Estimates, from a fitted model

# ML-estimated room-temperature thermal conductivity [W/mK]; ML-estimated volume per atom V₀ [Å³/atom]; ML-estimated Debye temperature θ_D [kelvins]; ML-estimated highest Raman-active frequency [cm^-1]; ML-estimated melting point [K]
Li$_2$ZrWO$_6$ 3.40, 10.68, 500, 883, 1684
Cs6Er4IrI21 0.415, 43.8, 100, 166, 1018
cubic SMnBi (F$\bar{4}$3m) 2.12, 23.3, 170, 249, 1066
CsEuPS3 0.98, 28.8, 190, 470, 1105
YbMg$_2$O$_2$ 3.38, 13.57, 450, 481, 1893
Ni$_{0.9}$GePd$_{0.1}$S 4.12, 15.31, 410, 368, 1205
SmMoSi$_4$ 12.0, 16.48, 490, 422, 1791
Nb$_{0.26}$Ta$_{0.74}$O$_2$ 3.11, 11.58, 490, 793, 2209
ordered Sn$_{0.5}$Si$_{0.5}$O$_2$ 19.6, 11.61, 570, 1037, 1794
Li$_6$Bi$_3$HS$_7$ 0.77, 19.45, 230, 859, 936
ZrCdB 29.9, 15.76, 390, 600, 1835
Hg$_{0.5}$Cd$_{0.5}$Te 1.27, 33.8, 140, 151, 1056
Gd$_6$TaFe$_4$Co$_3$O$_{22}$ 2.71, 11.57, 450, 728, 1890
Rb$_3$VSe$_4$ 0.73, 34.4, 140, 368, 992
La$_{0.8}$Sm$_{0.2}$SbSe$_2$O 1.18, 23.9, 210, 430, 1312
Ca$_5$B$_2$Sb$_6$ 1.87, 27.5, 240, 656, 1258
YbSe$_2$ 3.54, 23.2, 210, 193, 1616
YNiSb$_{0.95}$Co$_{0.05}$ 2.60, 20.7, 340, 209, 1702
Bi$_6$AlTe$_8$ 0.64, 33.0, 150, 188, 860
CsScMo$_2$Se$_8$ 1.14, 29.7, 150, 384, 1165
RbCuBrCl$_2$ 0.70, 26.7, 160, 299, 693
Ag$_2$SiTe$_3$ 0.408, 29.2, 150, 382, 859
MnAsSe$_3$ 3.41, 23.8, 190, 292, 912
AlInHg$_5$S$_8$ 0.64, 23.9, 170, 440, 1056
BiAsO$_3$ 1.26, 15.42, 250, 758, 928
NaGaSi$_3$O$_8$ 2.36, 12.93, 480, 1174, 1431
RbAlGe 3.28, 28.5, 230, 349, 1051
KLa(WS$_4$)$_2$ 1.24, 25.3, 190, 486, 1192
Bi$_{1.4}$Yb$_{0.6}$Si$_2$O$_7$ 2.56, 13.47, 400, 1080, 1620
NaAgSe 0.78, 21.8, 210, 181, 1153
YbGa$_7$Pt$_3$ 18.8, 16.86, 250, 247, 1241
orthorhombic RbTaMo$_2$O$_9$ (Pnma) 2.04, 16.97, 260, 1024, 1292